ML-r2SCAN predicts that Zr24N31 (Pm, No. 6) (remark: probably metallic, and in good metals electrons carry most of the heat) has a minimum lattice contribution to the thermal conductivity of 1.6 W/mK.
ML-r2SCAN predicts that RhZrMn4 (C2/m, No. 12) has an ε2^inter(1.25 eV) of 35.